# Machine-learning estimates for real and hypothetical materials

We ran ML-r2SCAN+rVV10 on orthorhombic Al₄BaIn₂Se₈ (Pmna, No. 53) (remark: without LO-TO splitting) and found that its top zone-centre optical mode is 442 1/cm.